Machine-learning estimates, not calculations

According to ML-predicted HSE06, C on N's site next to Mg on Si's site in beta-Si3N4 (space group P63/m) (remark: shallow levels aren't counted) has a ε(+1/0) measured down from the conduction band edge of 4.55 eV.